# Predictions of a model fitted to DFT for real and hypothetical materials (not simulated directly)

- B₂Cd₂O₅ in Pna2₁, No. 33: ML-r2SCAN formation energy per atom -2.04 eV atom⁻¹
- La8PtAu2 in C2/m: ML-PBEsol formation energy per atom -0.50 eV atom⁻¹
- Tl2CeO3 in C2/m: ML-r2SCAN formation energy per atom -2.12 eV atom⁻¹
- BeZnRh4Se8 in F-43m: ML-r2SCAN+rVV10 formation energy per atom -0.59 eV atom⁻¹
- NaCo(PO4)(OH) in P-1: ML-r2SCAN+U formation energy per atom -1.95 eV atom⁻¹
- CrLaO₆Ti in P-31c, No. 163: ML-r2SCAN+U formation energy per atom -2.87 eV atom⁻¹
- AuRh₃ in Cmmm, No. 65: ML-r2SCAN formation energy per atom 0.10 eV atom⁻¹
- MgSiN2 in Pna21: ML-r2SCANh formation energy per atom -1.42 eV atom⁻¹